- Cu3LaLu3O3(AsO4)3 (P63/m): ML-r²SCAN+U energy separation to the next conduction band of the same spin 0.31 eV
- Cs3MnBr5 (I4/mcm): ML-r²SCAN+U+rVV10 energy separation to the next conduction band of the same spin 0.01 eV
- RbSnVSe6 (R3c): ML-r²SCAN+U+rVV10 energy separation to the next conduction band of the same spin 0.08 eV
- SrFe5OsO11 (R-3c): ML-r²SCAN+U energy separation to the next conduction band of the same spin 0.03 eV
- Zn3CoN3 (P63/m): ML-r²SCAN energy separation to the next conduction band of the same spin 0.06 eV
- K2VO(P2O7) (Pnma): ML-r²SCAN+U energy separation to the next conduction band of the same spin 0.00 eV
- Mg2VSb2P4O17 (P21/m): ML-r²SCAN+U energy separation to the next conduction band of the same spin 0.05 eV
- Bi2HgMnS4Cl2 (C2/m): ML-r²SCAN energy separation to the next conduction band of the same spin 0.34 eV
- LaNiBiO6 (P-31c): ML-r²SCAN+U energy separation to the next conduction band of the same spin 0.01 eV
- Ba2CeMn3Zn2O12 (Cc): ML-r²SCAN energy separation to the next conduction band of the same spin 0.01 eV
- Sr2Re3TcF22 (I4/mcm): ML-r²SCAN energy separation to the next conduction band of the same spin 0.01 eV
- YbMnF7 (P21): ML-r²SCAN+U energy separation to the next conduction band of the same spin 0.01 eV
- K2NaFeBr6 (P-3m1): ML-r²SCAN+U+rVV10 energy separation to the next conduction band of the same spin 0.03 eV
- Li2CoBr4 (P2/m): ML-r²SCAN+U energy separation to the next conduction band of the same spin 0.26 eV
- SrCaMnNbO6 (I-4m2): ML-r²SCAN+U energy separation to the next conduction band of the same spin 1.31 eV
- WCoO2F2 (Pmm2): ML-r²SCAN+U+rVV10 energy separation to the next conduction band of the same spin 0.16 eV